Surrogate-model predictions

We ran ML-predicted r2SCAN+rVV10 on P63mc Ru7B3(0001) on P-3m1 ZrS2(0001) (remark: this method failed a lab check: work of separation) and found that its work of separation per unit area is 2.12 J/m2. We ran ML-predicted r2SCAN+rVV10 on the P63/mmc RhTe(10-10)/Pm-3n V3Si(110) interface and found that its work of separation per unit area is 3.76 J/m2.